According to ML-r²SCAN+U, Mg2CdF6 [R3] has a Debye temperature of 417 K.
At the ML-DFT (r2SCAN) level, Fe14NiPd5Rh4 [R3m] shows a Debye temperature of 375 K.